Estimates, from a fitted model

Table. ML-estimated elastic constant C11 [GPa].
P4/nmm NiClF: 110
Rb₄V₅SrClO₁₅: 63
CuBrF: 55
Mn₁.₈₂₂₅Co₀.₆₀₇₅Fe₀.₄₇Ca₀.₁₂Al₁.₉₈Si₃O₁₂: 310
CaZnFe₄O₈: 230
Im-3m Ta0.48W0.52: 370
HfSiGeC: 240
TbP₃WO₁₁: 140